{"formula": "Sr2MgSe2", "sg": "Cmc21", "xc": "ML-r2SCAN+rVV10", "vibrational free energy at 50 K [meV atom⁻¹]": 24}